Estimates, from a fitted model

ML-estimated band gap [eV]
Ga2RbSe4Tl 2.06
Cu2O21Ta8 [C2/m, no. 12] 2.24
Dy2.41Sc1.59S6 1.96
antimony monophosphide (SbP) 0.82
Cu3Gd4MoO12 2.05
GdAl(SbO4)2 3.86
LiNbTe2 0.63
CsNi0.85N0.15Cl3 [P63/mmc, no. 194] 2.79
In1.7Zn0.3Te2.7 1.19
AgGaMn2S4 [Pmn21, no. 31] 2.91
CsSmCdS3 3.11
CsCu3.84Ag0.16S3 [P4/mmm] 1.39
PSZn 1.70
GaAs0.56Sb0.44 0.78
LiNb3Se1.94Te0.06O12 3.56
Mg0.9Sr0.1O 7.00